Surrogate-model predictions

Within ML-estimated HSE06, the beryllium-titanium pair (Be<sub>i</sub>–Ti<sub>Ga</sub>) in wurtzite GaN (remark: shallow levels aren't counted) is found to have a charge-state transition level (+2/+1) referenced to the VBM of 2.88 eV. In on Hf's site next to interstitial Mn in HfO2 (Pca21) was studied in ML-estimated HSE06 (remark: shallow levels aren't counted), where its charge-state transition level (-3/-4) referenced to the VBM equals 5.77 eV. Within ML-HSE06, the magnesium-arsenic pair (Mg<sub>Si</sub>–As<sub>Si</sub>) in 4H-SiC (remark: shallow levels aren't counted) is found to have a charge-state transition level (+1/0) under the CBM of 2.83 eV. K on Al's site next to Li on Al's site in θ-Al2O3 (C2/m) was studied in surrogate HSE06, where its binding energy of the complex (energy released on pairing) for K<sub>Al</sub><sup>0</sup> + Li<sub>Al</sub><sup>0</sup> -> (K<sub>Al</sub>-Li<sub>Al</sub>)<sup>0</sup> equals 2.49 eV.